1. ZnPaNbO₆(010) (Pm), from the bulk band edges: ML-r2SCAN+U ionization energy 7.3 eV
2. LaMn₂Al₂ (I4/mmm): ML-DFT-PBEsol phonon-limited resistivity at 300 K 86 μΩ cm
3. Lu₂Mn₃Sb₆P₂O₂₀ (Cc): ML-DFT-HSE06 predicted band gap 3.2 eV
4. Pt₃In₂Nb (Cmcm): ML-DFT-r2SCAN energy of formation -0.6 eV/atom